Machine-learning estimates, not calculations

According to ML-r2SCAN, Cr_i in the +1 charge state in SnO2 (space group P42/mnm) (rutile) has an energy barrier for diffusion (excluding formation) of 0.44 eV.
At the ML-r2SCAN level, Cu in interstitial configuration carrying total charge +2 in bixbyite Y2O3 shows a kinetic barrier to long-range diffusion of 0.87 eV.
According to estimated r2SCAN, Si(i), q = -1 in AlAs (zinc-blende) has a migration barrier of 0.9 eV.
According to estimated r2SCAN, Fe(i) in charge state +2 in ZrSiO4 (zircon-type) has a long-range migration barrier of 0.45 eV.
According to surrogate r2SCAN, Fe migration by the vacancy mechanism in MgO (space group Fm-3m) (rock-salt, on Mg's site, paired with a vacancy of Mg, charge -3) has a kinetic barrier to long-range diffusion of 1.85 eV.
According to surrogate r2SCAN, the +1 state of vacancy-assisted Na on Si sites (with V_Si) in 4H-SiC has a migration enthalpy of 4.77 eV.
According to ML-predicted HSE06, vacancy-mediated lanthanum diffusion in ZnO (space group P63mc) (wurtzite, on Zn's site, paired with a vacancy of Zn, charge -1) has a hopping barrier for long-range diffusion of 1.61 eV.
According to estimated r2SCAN, the +1 state of interstitially diffusing Br in Y3Al5O12 (space group Ia-3d) (garnet) has a migration barrier of 1.13 eV.
At the estimated r2SCAN level, mobile interstitial Ge carrying total charge +4 in LiTaO3 (space group R3c) (rhombohedral) shows a migration barrier of 2.46 eV.
According to estimated HSE06, mobile interstitial Pd in the +2 charge state in ZnSe (space group F-43m) (zinc-blende) has a rate-limiting migration barrier of 0.65 eV.
At the surrogate r2SCAN level, the P interstitial with charge +1 in Al2O3 (space group R-3c) (corundum) shows an energy barrier for diffusion (excluding formation) of 1.98 eV.
According to estimated r2SCAN, the +1 state of the I interstitial in HfO2 (monoclinic) has a migration barrier of 1.84 eV.